At the ML-r2SCAN meta-GGA level, the CrO4Rb3 (101) surface in P-42m shows a surface formation energy of 0.29 J/m2. According to ML-r2SCAN meta-GGA, the ErRuZn (001) surface in Imma has a workfunction of 3.50 eV. According to ML-HSE06 hybrid DFT, Ba10CuO30W5Zn4 in C2/m has a predicted energy gap of 3.37 eV. According to an ML model of a dielectric-dependent hybrid + SOC, BaSnO3/SrZrO3 on Ba0.5Sr0.5ZrO3(001) (remark: this method failed a lab check) has a valence band offset E_v(first layer) − E_v(second layer) of 0.04 eV. According to ML-r2SCAN meta-GGA, In12Ru28Ti11 in R3m has a bulk modulus B_0 of 212 GPa. At the ML-HSE06 hybrid DFT level, the F(i) defect in CaF6Zr in Cmme (remark: further charges may be stable) shows a donor level (+/0) above E_v of 0.87 eV. According to ML-r2SCAN meta-GGA, Cu2Sr in I41/amd has a ρ(300 K) of 11.3 μΩ cm. At the ML-r²SCAN+rVV10 with HSE06 band edges level, the Vac(In) defect in AgHg2InS4 in Cm (remark: further charges may be stable) shows a donor level (+/0) above E_v of 0.42 eV. At the ML-HSE06 + SOC level, the Ga0.9375Al0.0625As/Al0.1875In0.8125P heterojunction, pseudomorphic on Si(001) (remark: this method failed a lab check) shows a valence band offset E_v(first layer) − E_v(second layer) of 0.42 eV. According to ML-r²SCAN, from the Fermi surface, CrCuGa3HfY in P-62m has a mean intraband plasma frequency of 2.45 eV. According to ML-r2SCAN meta-GGA, a-Si0.54Al0.29B0.11La0.06O1.77 (remark: a learned potential made the glass) has a zero-frequency dielectric constant of 5.73. At the ML-r²SCAN+rVV10 on a learned potential's paths level, migration of the Ge vacancy in As2GeSe4 in R-3m (ion charge: 2, path: the easiest) shows a migration energy of 1.37 eV. At the ML-r²SCAN+rVV10 level, ordered Cs0.5Rb0.5HCl2 in I422 shows a CBM effective mass of 0.43 m0. According to ML-HSE06 hybrid DFT, Fe4SnHgTe2S5 in P-1 has an electronic dielectric constant of 10.6. At the ML-r²SCAN+rVV10 with HSE06 band edges level, the indium(101)/hafnium trisulfide (001) contact (remark: this method failed a lab check) shows a barrier height Φ_Bn of 0.21 eV. According to ML-HSE06 hybrid DFT, the Si(As) defect in AsRuTa in F-43m (remark: further charges may be stable) has an acceptor level (0/−) above E_v of 0.00 eV. According to ML-r2SCAN meta-GGA, S5SeY5 in C2/m has a free-carrier plasma frequency of 3.99 eV. According to ML-r²SCAN+rVV10, an ErMg(110)/rhombohedral gallium oxide (10-11) stack, coincidence cell 4 (remark: this method failed a lab check) has a W_sep of 3.57 J/m2. At the ML-r2SCAN meta-GGA level, largely disordered Pb3Al/amorphous zirconia, interfacial oxygen 4.5 nm⁻² (remark: a learned potential made the glass) shows an unrelaxed W_ad of 3.33 J/m2. According to ML-r²SCAN+rVV10, CHS in P-1 has a valence-band hole effective mass of 2.43 m0. At the ML-r²SCAN+rVV10 level, MnPS3 in P-31m shows a CBM effective mass of 1.51 m0. At the ML-r²SCAN+rVV10 level, C17H18FeO in P1 shows a shear modulus G of 5.7 GPa. At the ML-r²SCAN+rVV10 level, the (110) surface of Hf2WO7 in P21 (from the bulk band edges) shows an IP of 7.91 eV. At the ML-r²SCAN+rVV10 level, a-Si0.72Al0.28OxNy (N/(N+O) = 0.6) (remark: a learned potential made the glass) shows a mass density ρ_m of 2.92 g/cc.